Estimates, from a fitted model

Columns: ML-estimated elastic constant C44 [GPa]; ML-estimated bulk modulus [GPa]; ML-estimated Debye temperature [K]; ML-estimated highest phonon frequency [cm⁻¹]
LiN, 21.0 47.1 576 1300
NiPt<sub>5</sub>, 98 268 264 210
NaBiF4, 24.4 54 283 410
Cs<sub>3</sub>BiSe<sub>0.72</sub>S<sub>2.28</sub>, 7.5 14.5 123 300
Mg<sub>3</sub>Al<sub>2</sub>Ge<sub>3</sub>O<sub>12</sub> (Ia-3d), 87 160 663 920
SeO<sub>1.96</sub>S<sub>0.04</sub>, 10.8 31.7 234 980
CeMnO<sub>3</sub>, 78 138 429 600
Cd<sub>3</sub>AgSbO<sub>6</sub>, 40.5 133 310 660
HoHg<sub>3</sub>As<sub>6</sub>PO<sub>22</sub>, 31.9 82 313 1000
scandium monoxide, 102 173 666 450
Cr<sub>0.4008</sub>Ge<sub>3.6072</sub>Sb<sub>2.92</sub> (R-3m), 39.4 58 253 230
In<sub>0.6</sub>Al<sub>0.4</sub>Ni (Pm-3m), 81 137 337 290
Zn<sub>1.17</sub>Pt<sub>0.83</sub>, 51 157 290 230
NiSn(InO<sub>3</sub>)<sub>2</sub>, 75 182 438 680
Sr<sub>3</sub>Eu<sub>2</sub>P<sub>6</sub>O<sub>21</sub>, 41.3 85 420 1200
Zr<sub>0.5</sub>Hf<sub>0.5</sub>, 44.8 100 238 130